Surrogate-model predictions

At the surrogate HSE06 level, a complex of a single Sb atom replacing Ga and the Si_Ga substitutional defect at nearest-neighbour separation in wurtzite GaN (remark: shallow levels aren't counted) shows a transition level above valence band (+3/+2) of 2.88 eV. According to ML-HSE06, Zn at a site normally held by Al with Si at a site normally held by O as its nearest neighbour in rhombohedral LaAlO3 has a binding energy in the neutral charge state of 2.52 eV. According to surrogate HSE06, the Sc_W-Ti_W complex in bulk 2H-WS2 has a binding energy (positive if they attract) (Sc_W(-1) + Ti_W(-1) → Sc_W–Ti_W(-2)) of -0.22 eV. At the ML-estimated HSE06 level, antimony at a magnesium site next to a nitrogen atom at an interstitial site in rock-salt MgO shows a binding energy (positive if they attract) (Sb_Mg(0) + N_i(-1) → Sb_Mg–N_i(-1)) of 0.83 eV.